Machine-learning estimates, not calculations

| compound | space group | system | functional | migration barrier [eV] |
|---|---|---|---|---|
| SiC | P63mc | Fe interstitial, q = +3, 4H | surrogate r2SCAN | 2.81 |
| InGaZnO4 | - | Si_i, q = 0, ordered crystalline | surrogate r2SCAN | 0.85 |